# Learned estimates of DFT results for known or invented materials (not calculations)

amorphous As63Mg29Sc8 oxide / an ML model of a learned potential / ρ: 3.57 g/cm^3
monoclinic La4Rh (Pm), (100) face / ML-r2SCAN / work function: 2.67 eV
rhombohedral CN4Sc4 (R-3m), (0001) face / ML-RPBE / ΔE_H (RPBE): -0.48 eV
cubic AlBa2RhZn6 (Fm-3m), barium diffusion via vacancies, path: the easiest / ML-r2SCAN on a learned potential's paths / migration barrier: 1.06 eV
hexagonal AuSn3Y2 (P63cm), (11-20) face / ML-r2SCAN / specific surface energy: 0.80 J m⁻²
monoclinic Np2Rb3Sc5Se12 (C2/m) / ML-HSE06 with spin-orbit coupling where it matters, over all directions / CBM effective mass: 0.70 mₑ
V(110) on Nb2O5(111) (B-type pentoxide structure) / ML-r2SCAN+rVV10 with HSE06 band edges / φBn: 0.27 eV
monoclinic thallium metaphosphate (P21/c) / ML-r2SCAN / G-modulus: 10.1 GPa
Zr2Cu/InAlAs2(110) Schottky junction / ML-r2SCAN / interfacial energy per unit area (γ_int): -0.56 J m⁻²
I4/m Ti5Se4(110) on Pca21 HfO2(100), fit 2 / ML-r2SCAN+rVV10 (remark: this method failed a lab check) / work of interfacial separation: 1.05 J m⁻²
Li3Y2TiS6 (C2/m), S migration by the interstitial mechanism, path: the easiest / ML-HSE06 on a learned potential's paths / migration barrier: 0.47 eV
Fe2O3(0001) on MgSe(100) / ML-r2SCAN+rVV10 with HSE06 band edges / valence-band edge of Fe2O3 above that of MgSe: -1.60 eV
amorphous SiO2–HfO2 dielectric stack incorporating a layer of Zr–Ta–O with cation fractions of 75% Zr and 25% Ta / ML-r2SCAN (remark: a learned potential made the glass; this method failed a lab check; the HfO2 is largely crystalline) / ΔVT: -0.100 V
monoclinic S8Sc4SiZr2 (C2/m) / ML-r2SCAN / G-modulus: 46.8 GPa
Mn3Ir (P63/mmc), Ir and Mn on each other's sites, charge: 0 / ML-r2SCAN / site-exchange energy for two neighboring atoms: 0.54 eV
triclinic BiLi3S6Sb2 (P-1) / ML-G0W0 with spin-orbit coupling / estimated band gap Eg: 2.04 eV